Provenance: each value below was estimated by a machine-learned model emulating the named method, and none was calculated or measured. Some random noise has been added.

We report the surrogate HSE06 defect-pair binding energy for a complex of the Na interstitial and substitutional Ta on the Si site at nearest-neighbour separation in SiGe (F-43m) (remark: all defects neutral) as 0.50 eV.
At the surrogate HSE06 level, the total neutral-cluster binding energy for the vacancy-centred N2C2V cluster in silicon is 6.6 eV.
For the complex binding energy (sum of the two neutral formation energies minus that of the neutral pair) for SiGe (F-43m) with a single Sn atom replacing Ge sitting right next to a single Hf interstitial, the surrogate HSE06 value is 0.6 eV.
[surrogate HSE06] The neutral binding energy (referenced to the two isolated neutral defects, positive if pairing is favoured) for a pair of adjacent defects in SiGe, ordered as zinc blende (the real alloy is random) comprising Nb substituting for Si and N occupying one Ge site is about 2.66 eV.
The surrogate HSE06 data give the association energy (energy released on pairing, with all species neutral) for N occupying one Ge site with an extra F atom between lattice sites as its nearest neighbour in SiGe as 2.53 eV.
With the surrogate HSE06 functional, the interstitial trapping energy (energy before capture minus energy after, neutral charge states throughout) for a vacant site bordered by one N in substitutional positions in germanium after capturing a single Li interstitial works out to about 2.1 eV.
In surrogate HSE06, the interstitial binding energy (relative to the existing neutral cluster and a distant neutral interstitial, positive if bound) associated with the complex formed when Pt at an interstitial site joins the Ge4V complex in silicon is about 4.1 eV.
Surrogate HSE06 | the Sn_Si substitutional defect as a nearest neighbour of substitutional Zr on the Si site in Si (Fd-3m) | neutral-pair binding energy | about 1.1 eV
The entry for Y substituting for Ge and substitutional Au on the Ge site on neighbouring sites in SiGe (F-43m) records the surrogate HSE06 binding energy (energy released when two neutral defects form a neutral pair) as 1.28 eV.
In the case of a complex of a single Na interstitial and a single N atom replacing Si at nearest-neighbour separation in SiGe, ordered as zinc blende (the real alloy is random), the association energy (energy released on pairing, with all species neutral) from surrogate HSE06 is 0.9 eV.
What does surrogate HSE06 give for the neutral-pair binding energy (positive when the pair is more stable than its separate neutral parts) of a single Ag interstitial as a nearest neighbour of the Co_i defect in silicon? 0.8 eV.
In this work, the binding energy (energy released when two neutral defects form a neutral pair) for the nearest-neighbour configuration of the Ga_Si substitutional defect and one Br atom in place of a host Ge atom in SiGe, ordered as zinc blende (the real alloy is random) at the surrogate HSE06 level is 2.2 eV.
The surrogate HSE06 number for the total vacancy-dopant binding energy of the vacancy-dopant cluster InBV in silicon (remark: all defects neutral) is about 2.8 eV.
The value we adopt for the surrogate HSE06 pairing energy (isolated neutral defects minus neutral pair, positive if bound) of substitutional Pd in the first coordination shell of Ti substituting for Si in silicon is about 1.4 eV.
With the surrogate HSE06 functional, the sequential binding energy (energy with which the preformed neutral cluster holds one further neutral interstitial) for the defect in silicon made by adding the Hf interstitial to a complex of one vacancy and four Zn on adjoining lattice sites works out to 2.8 eV.
Evaluating the vacancy-dopant cluster binding energy (amount by which the neutral cluster lies below all its isolated neutral parts) for a vacancy decorated with three Be and one B on adjacent substitutional sites in Si with surrogate HSE06 gives about 4.9 eV.
